Estimated by a model fitted to DFT

{"compound": "TiN", "space_group": "Fm-3m", "system": "mobile interstitial He, rock-salt", "method": "ML-r2SCAN", "migration barrier [eV]": 0.68}
{"compound": "3C-SiC", "system": "Ge on Si's site next to O on C's site", "method": "ML-estimated HSE06", "binding energy (positive if they attract) (Ge_Si(0) + O_C(+2) → Ge_Si–O_C(+2)) [eV]": 0.1}
{"compound": "orthorhombic Si2N2O", "system": "Ga occupying one O site with the Co_i defect as its nearest neighbour", "method": "surrogate HSE06", "binding energy of the -1 complex [eV]": 2.61}
{"compound": "ZnO", "space_group": "P63mc", "system": "Co atom at an interstitial site, q = +3, wurtzite", "method": "ML-predicted HSE06", "diffusion barrier [eV]": 1.39}
{"compound": "alpha-CaF2", "system": "complex of C in place of one Ca atom and Na on the Ca site", "method": "ML-estimated HSE06", "remark": "shallow levels aren't counted", "thermodynamic charge transition level (+1/-1) from the valence band [eV]": 5.47}
{"compound": "SnO2", "system": "C interstitial in the +2 charge state, rutile", "method": "ML-estimated r2SCAN", "energy barrier for diffusion (excluding formation) [eV]": 1.17}
{"compound": "zinc-blende ZnTe", "system": "complex of interstitial Co and a vacant Zn site at nearest-neighbour separation", "method": "estimated HSE06", "binding energy in the neutral charge state [eV]": 2.5}
{"compound": "polar orthorhombic HfO2", "system": "Be_Hf substitution paired with a vacant oxygen site", "method": "ML-HSE06", "binding energy (Fermi level at the host's own trapped hole's level) [eV]": 1.26}
{"compound": "m-ZrO2", "system": "complex of N at a site normally held by O and interstitial Mn at nearest-neighbour separation", "method": "ML-predicted HSE06", "remark": "shallow levels aren't counted", "transition level above valence band (0/-1) [eV]": 4}
{"compound": "wurtzite GaN", "system": "O occupying one N site paired with interstitial Cl at nearest-neighbour distance", "method": "surrogate HSE06", "binding energy of the +2 complex [eV]": -0.39}
{"compound": "In0.5Ga0.5As, with In and Ga in alternate (001) planes (the real alloy is mostly random)", "system": "Se_As substitution paired with a Na interstitial", "method": "estimated HSE06", "E_B (neutral) [eV]": -0.39}
{"compound": "Ge", "system": "Ti_Ge-V_Ge pair [+1], diamond-cubic", "method": "ML-estimated r2SCAN", "long-range migration barrier [eV]": 1.44}
{"compound": "Al2O3", "system": "Mn interstitial [+3], θ-phase", "method": "surrogate r2SCAN", "activation energy for migration [eV]": 0.92}
{"compound": "β-Si3N4", "system": "C on Si's site next to S on N's site", "method": "surrogate HSE06", "remark": "shallow levels aren't counted", "energy of the -1/-3 transition above the valence band top [eV]": 4.89}
{"compound": "rhombohedral LaAlO3", "system": "Cr on interstitial sites [+1]", "method": "ML-HSE06", "energy barrier for diffusion (excluding formation) [eV]": 1.8}
{"compound": "hafnon (HfSiO4)", "system": "one Cu atom in an interstitial position adjacent to the B_Si substitutional defect", "method": "ML-estimated HSE06", "complex binding energy with E_F at the conduction band's bottom [eV]": -0.01}
{"compound": "C", "space_group": "Fd-3m", "system": "Ga on C's site next to Sc on C's site", "method": "ML-estimated HSE06", "remark": "shallow levels aren't counted", "energy of the -1/-2 transition above the valence band top [eV]": 5.14}
{"compound": "fluorite CeO2", "system": "Ce vacancy paired with a vacant Ce site", "method": "estimated HSE06", "remark": "shallow levels aren't counted", "position of the -3/-4 level above the VBM [eV]": 1.7}
{"compound": "anatase (TiO2)", "system": "1NN complex of a single Zn atom replacing Ti with the I-on-O substitution", "method": "ML-estimated HSE06", "remark": "shallow levels aren't counted", "transition level below conduction band (+1/-1) [eV]": 2.11}
{"compound": "ZnS", "space_group": "F-43m", "system": "Ta migration by the interstitial mechanism, zinc-blende, charge +3", "method": "ML-HSE06", "migration energy [eV]": 1.32}
{"compound": "ZrSiO4", "space_group": "I41/amd", "system": "empty O lattice site immediately neighbouring Ge substituting for Zr", "method": "estimated HSE06", "binding energy of the pair in charge state -2 [eV]": 1.1}
{"compound": "InGaZnO4", "system": "As atom at an interstitial site in the +1 charge state, ordered crystalline", "method": "ML-estimated r2SCAN", "migration barrier [eV]": 0.81}
{"compound": "bulk 2H-WSe2", "system": "mobile interstitial B [-1]", "method": "ML-estimated r2SCAN", "migration barrier [eV]": 1.27}
{"compound": "hexagonal La2O3", "system": "complex of a copper atom at an interstitial site and a lanthanum atom at an interstitial site", "method": "ML-HSE06", "remark": "shallow levels aren't counted", "location of ε(+5/+4) above the valence band edge [eV]": 1.39}